# A fitted model's guesses for real and hypothetical materials (not calculations)

[ML-r²SCAN] magnesium titanium trioxide (MgTiO3) [P-1, No. 2]: total (electronic + ionic) dielectric constant = 9.4
[ML-r²SCAN and r²SCAN+rVV10] BiP7Se12 [C2/m, No. 12]: total (electronic + ionic) dielectric constant = 39.1
[ML-r²SCAN] GaSrTlF6 [P312, No. 149]: total (electronic + ionic) dielectric constant = 10.4
[ML-r²SCAN] AgTi2Sb3O12 [R-3c, No. 167]: total (electronic + ionic) dielectric constant = 20.7
[ML-HSE] Sn2In2O7 [Fd-3m, No. 227]: total (electronic + ionic) dielectric constant = 23.3
[ML-r²SCAN] Zn4B6O12Te [I-43m, No. 217]: total (electronic + ionic) dielectric constant = 8.2
[ML-r²SCAN and r²SCAN+rVV10] IrLiNa2I6 [Pn-3m, No. 224]: total (electronic + ionic) dielectric constant = 9.1
[ML-r²SCAN and r²SCAN+rVV10] Li7BiS2 [I41/amd]: total (electronic + ionic) dielectric constant = 13.1
[ML-r²SCAN+U and HSE06] strontium metaantimonate (SrSb2O6) [P42/mnm, No. 136]: total (electronic + ionic) dielectric constant = 10.6
[ML-r²SCAN] ordered AgGaTe1.5S0.5 [C2, No. 5]: total (electronic + ionic) dielectric constant = 11.7
[ML-r²SCAN+U and HSE06] Au7Co8ScO24 [P4/mcc, No. 124]: total (electronic + ionic) dielectric constant = 12.8
[ML-r²SCAN] Hg2SrO2Cl2 [P21/c, No. 14]: total (electronic + ionic) dielectric constant = 12.1